{"formula": "a-(ZnO)0.58(ZrO2)0.284(Al2O3)0.136", "xc": "ML-r2SCAN+rVV10", "remark": "a learned potential made the glass", "mass density (ρ) [g/cm^3]": 4.92}
{"formula": "a-(SiO2)0.654(Al2O3)0.235(CaO)0.111", "xc": "ML-r2SCAN+rVV10", "remark": "a learned potential made the glass", "mass density (ρ) [g/cm^3]": 2.55}
{"formula": "amorphous Ge53Se32Te15", "xc": "ML-r2SCAN+rVV10", "remark": "a learned potential made the glass", "mass density (ρ) [g/cm^3]": 5.05}
{"formula": "a-(SnO2)0.718(SiO2)0.144(ZnO)0.113(Ga2O3)0.026", "xc": "ML-r2SCAN+rVV10", "remark": "a learned potential made the glass", "mass density (ρ) [g/cm^3]": 5.86}
{"formula": "a-(TiO2)0.412(WO3)0.376(Nb2O5)0.127(La2O3)0.085", "xc": "ML-r2SCAN+rVV10", "remark": "a learned potential made the glass", "mass density (ρ) [g/cm^3]": 5.11}
{"formula": "Ni81Al6Si13 metallic glass", "xc": "ML-DFT (r2SCAN)", "remark": "a learned potential made the glass", "mass density (ρ) [g/cm^3]": 8.05}
{"formula": "a-(HfO2)0.69(ZrO2)0.16(GeO2)0.15", "xc": "ML-r2SCAN+rVV10", "remark": "a learned potential made the glass", "mass density (ρ) [g/cm^3]": 8.09}
{"formula": "Fe49Ta27B24 metallic glass", "xc": "ML-DFT (r2SCAN)", "remark": "a learned potential made the glass", "mass density (ρ) [g/cm^3]": 11.06}
{"formula": "amorphous Co51La49 oxide", "xc": "ML-r2SCAN+rVV10", "remark": "a learned potential made the glass", "mass density (ρ) [g/cm^3]": 6.09}
{"formula": "Ti93Sb7 metallic glass", "xc": "ML-r2SCAN+rVV10", "remark": "a learned potential made the glass", "mass density (ρ) [g/cm^3]": 4.80}
{"formula": "amorphous Si38La24Ti21Y17 oxide", "xc": "ML-r2SCAN+rVV10", "remark": "a learned potential made the glass", "mass density (ρ) [g/cm^3]": 4.31}
{"formula": "amorphous Ti33Ge29Ga29Ta9 oxide", "xc": "ML-r2SCAN+rVV10", "remark": "a learned potential made the glass", "mass density (ρ) [g/cm^3]": 4.66}
{"formula": "a-Al0.53Mg0.2Si0.19Zr0.08O0.614N0.614", "xc": "ML-r2SCAN+rVV10", "remark": "a learned potential made the glass", "mass density (ρ) [g/cm^3]": 3.26}
{"formula": "amorphous Ge55P16Te29", "xc": "ML-r2SCAN+rVV10", "remark": "a learned potential made the glass", "mass density (ρ) [g/cm^3]": 5.12}
{"formula": "Fe82Al10Zr8 metallic glass", "xc": "ML-DFT (r2SCAN)", "remark": "a learned potential made the glass", "mass density (ρ) [g/cm^3]": 7.10}
{"formula": "Fe37Co32Al19B12 metallic glass", "xc": "ML-DFT (r2SCAN)", "remark": "a learned potential made the glass", "mass density (ρ) [g/cm^3]": 6.83}
{"formula": "a-(HfO2)0.66(BaO)0.34", "xc": "ML-r2SCAN+rVV10", "remark": "a learned potential made the glass", "mass density (ρ) [g/cm^3]": 7.66}
{"formula": "a-(In2O3)0.282(SnO2)0.449(ZnO)0.205(HfO2)0.064", "xc": "ML-r2SCAN+rVV10", "remark": "a learned potential made the glass", "mass density (ρ) [g/cm^3]": 6.80}
{"formula": "a-In40Ge16Se5S39", "xc": "ML-r2SCAN+rVV10", "remark": "a learned potential made the glass", "mass density (ρ) [g/cm^3]": 5.02}
{"formula": "Co69Zr21Al5B5 metallic glass", "xc": "ML-DFT (r2SCAN)", "remark": "a learned potential made the glass", "mass density (ρ) [g/cm^3]": 7.84}
{"formula": "a-(In2O3)0.297(ZnO)0.551(Ga2O3)0.152", "xc": "ML-r2SCAN+rVV10", "remark": "a learned potential made the glass", "mass density (ρ) [g/cm^3]": 6.12}
{"formula": "a-(BaO)0.795(Ta2O5)0.12(La2O3)0.084", "xc": "ML-r2SCAN+rVV10", "remark": "a learned potential made the glass", "mass density (ρ) [g/cm^3]": 6.05}
{"formula": "amorphous W46Sn44Zr10 oxide", "xc": "ML-r2SCAN+rVV10", "remark": "a learned potential made the glass", "mass density (ρ) [g/cm^3]": 6.09}
{"formula": "a-In29Sn25As30Te16", "xc": "ML-r2SCAN+rVV10", "remark": "a learned potential made the glass", "mass density (ρ) [g/cm^3]": 6.15}
{"formula": "a-(SiO2)0.53(HfO2)0.47", "xc": "ML-r2SCAN+rVV10", "remark": "a learned potential made the glass", "mass density (ρ) [g/cm^3]": 5.31}
{"formula": "a-BO0.629N0.581", "xc": "ML-r2SCAN+rVV10", "remark": "a learned potential made the glass", "mass density (ρ) [g/cm^3]": 2.09}
{"formula": "a-(B2O3)0.342(SnO2)0.658", "xc": "ML-r2SCAN+rVV10", "remark": "a learned potential made the glass", "mass density (ρ) [g/cm^3]": 4.61}
{"formula": "a-Hf0.66Zr0.26Y0.08O0.206N1.169", "xc": "ML-r2SCAN+rVV10", "remark": "a learned potential made the glass", "mass density (ρ) [g/cm^3]": 8.63}
{"formula": "amorphous Si40Se39Te21", "xc": "ML-r2SCAN+rVV10", "remark": "a learned potential made the glass", "mass density (ρ) [g/cm^3]": 3.56}
{"formula": "amorphous Ca43Si38Al19 oxide", "xc": "ML-r2SCAN+rVV10", "remark": "a learned potential made the glass", "mass density (ρ) [g/cm^3]": 2.81}
{"formula": "amorphous Ge55Al45 oxide", "xc": "ML-r2SCAN+rVV10", "remark": "a learned potential made the glass", "mass density (ρ) [g/cm^3]": 3.80}
{"formula": "a-(ZrO2)0.773(Sc2O3)0.227", "xc": "ML-r2SCAN+rVV10", "remark": "a learned potential made the glass", "mass density (ρ) [g/cm^3]": 4.97}